Estimated by a model fitted to DFT

Q: What does surrogate r2SCAN give for migration of the Hf interstitial in GaP (charge state +4)?
A: The migration barrier is 2.36 eV.

Q: What does surrogate HSE06 give for C migration by the interstitial mechanism in CdTe [F-43m] (zinc-blende, charge +2)?
A: The migration barrier is 0.94 eV.

Q: What does surrogate r2SCAN give for migration of the In interstitial in tetragonal ZrO2 (charge state +3)?
A: The migration barrier is 2.11 eV.

Task: estimate the ML-r2SCAN result for migration of the Ru interstitial in orthorhombic Si2N2O (charge state +1).
Answer: migration barrier 0.62 eV

Task: estimate the ML-predicted r2SCAN result for migration of the Si interstitial in ZnSe (charge state +4).
Answer: migration barrier 1.96 eV

Q: What does ML-r2SCAN give for diffusion of the Hf_{Si}-V_{Si} complex in fluorite-type NiSi2?
A: The migration barrier is 1.92 eV.

Task: estimate the ML-estimated r2SCAN result for Nb migration by the interstitial mechanism in Ge [Fd-3m] (diamond-cubic, charge +1).
Answer: migration barrier 1.3 eV

Task: estimate the ML-estimated r2SCAN result for migration of the B interstitial in bixbyite Y2O3 (charge state -1).
Answer: migration barrier 1.83 eV

Task: estimate the surrogate r2SCAN result for I migration by the vacancy mechanism in TaC [Fm-3m] (rock-salt, on Ta's site, paired with a vacancy of Ta).
Answer: migration barrier 5.01 eV

Q: What does ML-predicted HSE06 give for H migration by the interstitial mechanism in In2O3 [Ia-3] (bixbyite, charge -1)?
A: The migration barrier is 1.4 eV.

Task: estimate the ML-HSE06 result for migration of the Pt interstitial in zinc-blende BAs (charge state +1).
Answer: migration barrier 1.2 eV

Q: What does estimated HSE06 give for diffusion of the Br_{Si}-V_{Si} complex in Si (charge state -1)?
A: The migration barrier is 1.72 eV.

Q: What does estimated r2SCAN give for migration of the Ni interstitial in diamond-cubic C (charge state +2)?
A: The migration barrier is 0.98 eV.

Q: What does ML-HSE06 give for diffusion of the Nb_{Y}-V_{Y} complex in rhombohedral YOF (charge state -2)?
A: The migration barrier is 3.27 eV.

Task: estimate the surrogate r2SCAN result for migration of the B interstitial in polar orthorhombic HfO2 (charge state +1).
Answer: migration barrier 1.21 eV

Task: estimate the ML-estimated r2SCAN result for migration of the Ni interstitial in ZnO (charge state +1).
Answer: migration barrier 0.43 eV